Estimates for ideal, clean interfaces

the interface between Nb (110) and Hf-terminated HfB2 (0001) (aluminium diboride structure) was studied in ML-predicted r²SCAN+rVV10 (remark: this method has passed no lab check, and failed one on pairs that react), where its work of separation W_sep equals 4.66 J/m².
Within ML-predicted r²SCAN+rVV10, HoTl (111) on top of Na2Se (111) (remark: this method failed a lab check: work of separation) is found to have a work of separation W_sep of 0.68 J/m².
Within ML-predicted r²SCAN+rVV10, Fm-3m La(111) on Pm-3m NdCd(110) is found to have a work of separation W_sep of 1.85 J/m².
Within ML-predicted r²SCAN+rVV10, TbTe (100) on top of TiS2 (0001) (remark: this method failed a lab check: work of separation) is found to have a work of separation W_sep of 1.18 J/m².
P6/mmm TaB2(10-11) on I4/mcm Ta2Ni(110) was studied in ML-predicted r²SCAN+rVV10, where its work of separation W_sep equals 4.91 J/m².
SrSn (001) on top of LiC (112) was studied in ML-predicted r²SCAN+rVV10 (remark: this method failed a lab check: work of separation), where its work of separation W_sep equals 0.67 J/m².
AgGaSe2 (110) on top of MgGeAs2 (110) was studied in ML-predicted r²SCAN+rVV10, where its work of separation W_sep equals 1.16 J/m².
Within ML-predicted r²SCAN+rVV10, RuTe2 (100) on top of tetragonal BaTiO3 (100) is found to have a work of separation W_sep of 0.52 J/m².
Mo (100) on top of Ag2BaGeS4 (001) was studied in ML-predicted r²SCAN+rVV10 (remark: this method failed a lab check: work of separation), where its work of separation W_sep equals 2.58 J/m².
Pm-3m LaPb3(111) on Im-3m Na(110) was studied in ML-predicted r²SCAN+rVV10, where its work of separation W_sep equals 0.82 J/m².
Within ML-predicted r²SCAN+rVV10, Ba(110) on VN(001) (rock salt structure) (remark: this method has passed no lab check, and failed one on pairs that react) is found to have a work of separation W_sep of 1.33 J/m².
Within ML-predicted r²SCAN+rVV10, TbZn (100) on top of MoN (10-10) is found to have a work of separation W_sep of 3.72 J/m².
Within ML-predicted r²SCAN+rVV10, the interface between Pb (111) and Nb-terminated Nb2AlC (0001) (211 MAX structure) (remark: this method has passed no lab check, and failed one on pairs that react) is found to have a work of separation W_sep of 2.7 J/m².
P6/mmm LaGa2(0001) on Pnma SrV2O6(100) was studied in ML-predicted r²SCAN+rVV10 (remark: this method failed a lab check: work of separation), where its work of separation W_sep equals 2.12 J/m².
Within ML-predicted r²SCAN+rVV10, Gd2BiO2 (101) on top of MoP (10-10) is found to have a work of separation W_sep of 1.31 J/m².
Os (0001) on top of Pr2O2S (0001) was studied in ML-predicted r²SCAN+rVV10 (remark: this method failed a lab check: work of separation), where its work of separation W_sep equals 1.53 J/m².
Within ML-predicted r²SCAN+rVV10, C2/c BiVO4(11-1) on P63mc GaN(10-10) is found to have a work of separation W_sep of 1.03 J/m².
In (101) on top of Mo2N (100) was studied in ML-predicted r²SCAN+rVV10, where its work of separation W_sep equals 2.16 J/m².
Dy (0001) on top of V3Sb (110) was studied in ML-predicted r²SCAN+rVV10, where its work of separation W_sep equals 3.5 J/m².
CoPt (101) on top of RbTbSe2 (11-20) was studied in ML-predicted r²SCAN+rVV10 (remark: this method failed a lab check: work of separation), where its work of separation W_sep equals 1.5 J/m².
Mg3Sb2 (10-11) on top of Na2PtO2 (001) was studied in ML-predicted r²SCAN+rVV10, where its work of separation W_sep equals 0.91 J/m².
the interface between Rh (111) and B2O3 (01−11) (trigonal boria structure) was studied in ML-predicted r²SCAN+rVV10 (remark: this method failed a lab check: a work of adhesion's change between two substrates), where its work of separation W_sep equals 0.48 J/m².
Within ML-predicted r²SCAN+rVV10, SrSn (010) on top of Ti6O (10-10) is found to have a work of separation W_sep of 1.89 J/m².
Within ML-predicted r²SCAN+rVV10, In (001) on top of LaSn3 (110) is found to have a work of separation W_sep of 1.22 J/m².
PtAl (111) on top of YB4 (100) was studied in ML-predicted r²SCAN+rVV10, where its work of separation W_sep equals 3.32 J/m².
Pm-3m TbHg(111) on R-3 MgTiO3(0001) was studied in ML-predicted r²SCAN+rVV10 (remark: this method failed a lab check: work of separation), where its work of separation W_sep equals 2.24 J/m².
PdHg (101) on top of LiCl (100) was studied in ML-predicted r²SCAN+rVV10 (remark: this method failed a lab check: work of separation), where its work of separation W_sep equals 0.37 J/m².
WC (10-10) on top of Gd3BiO3 (20-1) was studied in ML-predicted r²SCAN+rVV10 (remark: this method failed a lab check: work of separation), where its work of separation W_sep equals 2.52 J/m².
Within ML-predicted r²SCAN+rVV10, R-3c LaCuO3(10-14) on P4/mmm TiAl(101) is found to have a work of separation W_sep of 5.86 J/m².
Within ML-predicted r²SCAN+rVV10, the interface between Pb (001) and SiC (11−20) (4H structure) (remark: this method failed its lab check) is found to have a work of separation W_sep of 1.31 J/m².
Within ML-predicted r²SCAN+rVV10, Pnnm PtGe2(110) on Fddd TiGe2(111) is found to have a work of separation W_sep of 1.65 J/m².
LaMg (100) on top of TiN (100) was studied in ML-predicted r²SCAN+rVV10, where its work of separation W_sep equals 1.48 J/m².